Surrogate-model predictions

## V2O5 (001) with a CuPd (110) overlayer
ML-estimated r2SCAN+rVV10 results
remark: this method failed a lab check: a work of adhesion's change between two substrates
work of separation (WoS): 0.89 J/m^2

## InN (10-10)/CaS (100) interface
ML-estimated r2SCAN+rVV10 results
work of interfacial separation: 0.93 J/m^2